A fitted model's guesses for real and hypothetical materials (not calculations):

Calculations on non-crystalline Si₂₃.₉₄La₁₂.₁₅Ti₀.₇₄O₅₄.₃₂N₈.₈₄ with an ML model of a learned potential yield a volumetric mass density of 3.93 g cm⁻³.
Calculations on Ni₁₂Ge₃Te₂ in I4̄m2 with ML-r²SCAN+rVV10 yield an enthalpy of formation of -0.18 eV atom⁻¹.
Calculations on Ti2N2Po in P42/nmc with ML-r2SCAN meta-GGA yield a bulk elastic modulus of 85 GPa.
With ML-HSE06 hybrid DFT, we obtain for SrCrB₃O₇ in Cmme a high-frequency relative permittivity of 3.40.
With ML-r²SCAN+rVV10, we obtain for Mo(110) on ReO3(110) (rhenium trioxide structure) (remark: this method failed a lab check) a work of separation W_sep of 2.85 J/m2.
With ML-r2SCAN meta-GGA, we obtain for SrBOF₃ in P2₁/c (at 300 K) an isotopically pure lattice thermal conductivity of 2.08 W m-1 K-1.
With an ML model of a dielectric-dependent hybrid with spin–orbit coupling, we obtain for KTaO₃/Ca₀.₅Sr₀.₅HfO₃ on K₀.₅Na₀.₅Ta₀.₂₅Nb₀.₇₅O₃(001) (remark: this method failed a lab check) a CBO (Sr₀.₅Ca₀.₅HfO₃ relative to KTaO₃) of 2.52 eV.
Calculations on V_Y migration in Y₅Si₃ in I4/mcm (path: the easiest) with ML-r²SCAN on a learned potential's paths yield a diffusion barrier of 0.74 eV.